Predictions of a model fitted to DFT for real and hypothetical materials (not first-principles results).

ML-HSE06 + spin-orbit coupling predicts that In0.5Ga0.5P/GaAs0.3125P0.6875 on GaAs(001) (remark: this method failed a lab check) has a valence-band edge of In0.5Ga0.5P above that of GaAs0.3125P0.6875 of -0.28 eV.